Learned estimates of DFT results for known or invented materials (not simulated directly).

Compound & Space group & Theory & Bulk modulus [GPa] \\
\hline
Cs6AlAu8 & Immm & ML-r2SCAN+rVV10 & 22.1 \\